Machine-learning estimates, not calculations

Pm-3m ZrRh3 (100)/Pm-3m VRh3 (110) junction by ML-estimated r2SCAN+rVV10 => ideal work of separation 5.3 J m-2
Pbcn Mo2C (101)/Cmcm CaPtO3 (010) junction by ML-estimated r2SCAN+rVV10 (remark: this method failed a lab check: work of separation) => ideal work of separation 4.3 J m-2
I4/mmm NbGa3(101) on Fm-3m NaCl(100) by ML-estimated r2SCAN+rVV10 (remark: this method failed a lab check: work of separation) => ideal work of separation 0.4 J m-2
Cmcm AgCuS (010)/Pm-3m CsCl (100) junction by ML-estimated r2SCAN+rVV10 => ideal work of separation 0.5 J m-2
C2/m Ti8Se3 (001)/Fm-3m Li2S (110) junction by ML-estimated r2SCAN+rVV10 (remark: this method failed a lab check: work of separation) => ideal work of separation 1 J m-2
Ta (110) in contact with LiF (110) (rock salt type) by ML-estimated r2SCAN+rVV10 (remark: this method failed a lab check: a work of adhesion's change between two substrates) => ideal work of separation 0.8 J m-2
Pm-3m MgAg (110)/P63mc Ru7B3 (11-20) junction by ML-estimated r2SCAN+rVV10 => ideal work of separation 3.3 J m-2
Pm-3m LaAlO3 (110)/P-3m1 BaMg2As2 (0001) junction by ML-estimated r2SCAN+rVV10 => ideal work of separation 1.2 J m-2
P63/mmc Zr (10-10)/Pbcn V2C (010) junction by ML-estimated r2SCAN+rVV10 => ideal work of separation 4.7 J m-2
Pm-3m ThRh3(110) on P63/m Nb3S4(10-10) by ML-estimated r2SCAN+rVV10 => ideal work of separation 2.7 J m-2
Pm-3m ScAl3 (100)/P21/m HfSe3 (001) junction by ML-estimated r2SCAN+rVV10 (remark: this method failed a lab check: work of separation) => ideal work of separation 1.2 J m-2
P63/mmc Zr (10-11)/Pm-3m TmAu (100) junction by ML-estimated r2SCAN+rVV10 => ideal work of separation 3.2 J m-2
I4/mmm Bi2O2Se (112)/Cmcm AgCuS (100) junction by ML-estimated r2SCAN+rVV10 => ideal work of separation 0.6 J m-2
Pm-3m RuAl (100)/P21/c ZrO2 (110) junction by ML-estimated r2SCAN+rVV10 (remark: this method failed a lab check: work of separation) => ideal work of separation 2 J m-2
P63/mmc Ta2AlC (0001)/P-3m1 PtSe2 (0001) junction by ML-estimated r2SCAN+rVV10 => ideal work of separation 2.3 J m-2
P4/mmm CoPt(100) on P63mc CdS(0001)A by ML-estimated r2SCAN+rVV10 (remark: this method failed a lab check: work of separation) => ideal work of separation 2 J m-2